Calculated results with some random noise added

polar orthorhombic HfO2, diffusion of the Nb_Hf-V_Hf complex, 3- charge state
functional: approximate DFT-r2SCAN
remark: The r2SCAN search in the smaller supercell gave a path whose top lies 0.3 eV above this path's highest saddle in that same cell
E_m along [0 0 1]: 2.83 eV

θ-Al2O3 (C2/m), N on O's site next to a vacancy of O
functional: approximate DFT-HSE06
remark: a lower state of N_O–v_O(+2) may be missing
(3+/2+) charge transition level below the CBM: 6.17 eV

3C-SiC (F-43m, No. 216), (C_Si + O_C) complex
functional: approximate DFT-HSE06
binding energy of the complex (neutral pair from neutral constituents, energy released on pairing): 2.3 eV

wurtzite AlN, (Ti_Al + Zn_Al) complex
functional: approximate DFT-HSE06
(1+/0) charge transition level above the VBM: 0.11 eV

wurtzite GaN (P63mc), C on N's site
functional: approximate DFT-HSE06
(1+/0) charge transition level above the VBM: -0.08 eV